{"compound": "PdGeF6", "space_group": "P-31c", "method": "ML-DFT-r2SCAN", "predicted least direct gap slope with log volume [eV]": -0.88}
{"compound": "RhBO3", "space_group": "R-3c", "method": "ML-DFT-r2SCAN", "predicted least direct gap slope with log volume [eV]": -3.48}
{"compound": "AgMgInSe3", "space_group": "Cm", "method": "ML-r2SCAN+rVV10", "predicted least direct gap slope with log volume [eV]": -2.09}
{"compound": "CaMn2V2O8", "space_group": "R-3", "method": "ML-r2SCAN+U", "predicted least direct gap slope with log volume [eV]": 2.97}
{"compound": "Sr2YNbO6", "space_group": "Pn-3", "method": "ML-DFT-r2SCAN", "predicted least direct gap slope with log volume [eV]": -2.79}
{"compound": "ZrW2O8", "space_group": "C2/c", "method": "ML-r2SCAN+rVV10", "predicted least direct gap slope with log volume [eV]": -1.18}
{"compound": "Y2Pt2Se7", "space_group": "Immm", "method": "ML-DFT-r2SCAN", "predicted least direct gap slope with log volume [eV]": 1.31}
{"compound": "CaHfZr4Si2As4O25", "space_group": "C2", "method": "ML-DFT-r2SCAN", "predicted least direct gap slope with log volume [eV]": -4.88}
{"compound": "BaK2S2", "space_group": "P-3m1", "method": "ML-DFT-r2SCAN", "predicted least direct gap slope with log volume [eV]": -1.14}
{"compound": "C2H5Ca2NO6S", "space_group": "Pna2_1", "method": "ML-r2SCAN+rVV10", "predicted least direct gap slope with log volume [eV]": 0.16}
{"compound": "C12H10O2BaS2", "space_group": "P2_1/c", "method": "ML-r2SCAN+rVV10", "predicted least direct gap slope with log volume [eV]": 0.76}
{"compound": "Ba2GeOF6", "space_group": "Cc", "method": "ML-DFT-r2SCAN", "predicted least direct gap slope with log volume [eV]": -4.55}
{"compound": "KBaNbS4", "space_group": "Pnma", "method": "ML-r2SCAN+rVV10", "predicted least direct gap slope with log volume [eV]": 1.31}
{"compound": "Fr2Li3Sc3ZnF18", "space_group": "R-3", "method": "ML-DFT-r2SCAN", "predicted least direct gap slope with log volume [eV]": -0.03}
{"compound": "K4CaMgP4W2O20", "space_group": "P2_1", "method": "ML-DFT-r2SCAN", "predicted least direct gap slope with log volume [eV]": -0.68}